HoRbO₂ (I4₁/amd) / ML-r2SCAN / highest phonon frequency 560 cm-1
Ac₂NI₂Br (Ibam) / ML-r2SCAN+rVV10 / highest phonon frequency 485 cm-1
MgSrBaSbP (Cmc2₁) / ML-r2SCAN+rVV10 / highest phonon frequency 316 cm-1
Al₂LaSbAs₆ (Pccm) / ML-r2SCAN+rVV10 / highest phonon frequency 378 cm-1
InTl₂ScRb₄Se₈ (I-42m) / ML-r2SCAN+rVV10 / highest phonon frequency 296 cm-1
TaLi₂BiO₈ (Cmmm) / ML-r2SCAN / highest phonon frequency 885 cm-1
VAl₂MgO₆ (P1) / ML-r2SCAN+U / highest phonon frequency 841 cm-1
AgAlInF₆ (P312) / ML-r2SCAN+U / highest phonon frequency 631 cm-1